| Crystal | Space group | Case | Functional | Remark | Result |
|---|---|---|---|---|---|
| amorphous As22Sb8Se70 | - | - | ML-r²SCAN+D3 | a learned potential made the glass | ΔEf -0.02 eV/atom |
| AuInSe₂ | Cc | - | ML-r²SCAN+rVV10 | - | electron effective mass 0.35 m0 |
| Zn(0001) bonded to MgB₂(101̄1) | - | - | ML-r²SCAN+rVV10 | this method failed a lab check | separation work 1.71 J/m2 |
| Y₆Ti₁₄Zn₅Si₈B₁₄ | P6̄m2 | - | ML-r²SCAN, quasi-harmonic to first order | - | r²SCAN orientation-averaged coefficient of linear thermal expansion at room temperature 8.3 ×10⁻⁶ K⁻¹ |
| Ti3Pd on amorphous Al2O3 with 4.5 O/nm² between them | - | - | ML-DFT-r2SCAN | a learned potential made the glass; this method failed a lab check | eWF 3.84 eV |
| SrHf₆As₉ | P1̄ | - | ML-DFT-r2SCAN | - | predicted bandgap energy 0.00 eV |
| ordered K₁.₅Na₁.₅Bi | P3̄m1 | at 300 K | ML-DFT-r2SCAN | - | isotope-pure lattice thermal conductivity (LTC) 0.64 W/(m K) |
| V3SiO6 | I41/amd | - | ML-r²SCAN+U | - | G 88 GPa |